Estimates, from a fitted model

ML-estimated band gap [electron volts]
Sm3IrO7 (samarium iridium oxide), 0.66
Na2.5K0.5Sb (sodium potassium antimonide), 1.04
SnIn6O10 (tin indium oxide) (P3221, no. 154), 3.32
SiY4S10Zr, 2.24
Ti0.01Ge0.99O2, 4.70
Ca2BIN1.9Pt0.1, 3.24
CoZrO3, 2.91
Dy2TiZnO6, 3.59
Yb2CrMo3O12 (ytterbium chromium molybdenum oxide), 1.53
Zn3S4AsBr, 2.76
K3SnS3 (potassium tin sulfide), 2.67
Ta4Bi3Cl3O13, 3.15
Ga0.67In0.33As0.173Sb0.827, 0.48
Cs2CCl4Br2, 4.24
Tl3.7Ag0.3PbSe3 (thallium silver lead selenide), 0.77
Sn0.8Ca0.2Se (tin calcium selenide), 0.76